ML estimates:

RbSmO2(0001)/Mg2PN3(100) heterointerface by ML-r²SCAN+rVV10 with HSE06 band edges (remark: 4f levels left out) -> valence band offset (film relative to the substrate) 2.31 eV
K2Be4Te2MoO14 (P-1, #2) by ML-r²SCANh -> optical permittivity ε_opt 2.96
CaSO4(100)/AgAlSe2(110) heterointerface, coincidence cell 2 by ML-r²SCAN+rVV10 with HSE06 band edges -> valence band offset (film relative to the substrate) -3.36 eV
Ag7Se3S (111) (Cm, #8) by ML-DFT-r2SCAN -> surface energy 0.29 J m-2
CdIn2Au2 (P21/m, #11) by ML-r²SCAN+rVV10 -> ωp 6.43 eV
LiAgPdBr6 (P-1) by ML-r²SCAN+rVV10 -> conduction-band effective mass 1.03 mₑ
Ga2Se2S (Cc, #9) by ML-DFT-r2SCAN -> optical permittivity ε_opt 6.30
Ni2P/Ge(110) interface by ML-r²SCAN with HSE06 band edges (remark: this method failed a lab check) -> barrier height ΦBn 0.58 eV